# Predictions of a model fitted to DFT for real and hypothetical materials (not simulated directly)

SiScAlON glass (27.8 at.% Si, 5.8 at.% Sc, 5 at.% Al, 40.5 at.% O and 20.9 at.% N)
functional: an ML model of a learned potential
mass per unit volume: 2.80 g/cm³

amorphous Si54La35Ti11 oxynitride with 39% N
functional: an ML model of a learned potential
mass per unit volume: 4.37 g/cm³

Te-Si-As glass (25 at.% Si and 19 at.% As, balance Te)
functional: an ML model of a learned potential
mass per unit volume: 4.52 g/cm³

amorphous Si75Sc25 oxide
functional: an ML model of a learned potential
mass per unit volume: 2.47 g/cm³